formula	symmetry	functional	predicted direct band gap [eV]
GaO2	Pnma	ML-r2SCAN+rVV10	2.2